Compound, Symmetry, Method, Remark, "κL,min [W/m-K]"
Ca₂CoCu, P2₁/m, ML-r2SCAN, "probably metallic, and in good metals electrons carry most of the heat", 0.62
YHf₂Sc₆, P6/mmm, ML-r2SCAN, "probably metallic, and in good metals electrons carry most of the heat", 0.67
Ca₄Mn₃InFe₄N₂, C2/m, ML-r2SCAN, "probably metallic, and in good metals electrons carry most of the heat", 0.9
FeCo₃Si₁₂, P4₂/mnm, ML-r2SCAN, "probably metallic, and in good metals electrons carry most of the heat", 1.7
CaPtS₃, Pnma, ML-r2SCAN, -, 0.70
CaMgO₂, R3̄m, ML-r2SCAN, -, 2.1
Sc₃Au₂Fe₄, C2/m, ML-r2SCAN, "probably metallic, and in good metals electrons carry most of the heat", 0.78
Rh₂VSn, I4/mmm, ML-r2SCAN, "probably metallic, and in good metals electrons carry most of the heat", 1.0
AuSbAs, R3m, ML-r2SCAN+rVV10, "probably metallic, and in good metals electrons carry most of the heat", 0.42
FeNiF₂, R3̄m, ML-r2SCAN+U+rVV10, -, 0.9
HfVIr, Imma, ML-r2SCAN, "probably metallic, and in good metals electrons carry most of the heat", 0.9
La₂PdAu₄Al₃, P4̄m2, ML-r2SCAN, "probably metallic, and in good metals electrons carry most of the heat", 0.48
La3Al3Ge, Imm2, ML-r2SCAN, "probably metallic, and in good metals electrons carry most of the heat", 0.63
SrPd₁₅, P1̄, ML-r2SCAN+rVV10, "probably metallic, and in good metals electrons carry most of the heat", 0.73
Pt₈Ga₅B₄, Cmmm, ML-r2SCAN, "probably metallic, and in good metals electrons carry most of the heat", 0.80
HfTi₂C₃, P3̄m1, ML-r2SCAN, "probably metallic, and in good metals electrons carry most of the heat", 2.0